Estimated by a model fitted to DFT

| Formula | System | Theory | Remark | Result |
|---|---|---|---|---|
| Si-I | Ag_Si-C_i pair | ML-HSE06 | shallow levels aren't counted | depth of the -1/-2 level below the CBM 0 eV |
| Hf0.5Zr0.5O2 in hafnia's polar orthorhombic form, with Hf and Zr in alternate (001) planes | B on Zr's site next to C on O's site | ML-predicted HSE06 | - | binding energy for B_Zr(-1) + C_O(+2) → B_Zr–C_O(+1) 3.19 eV |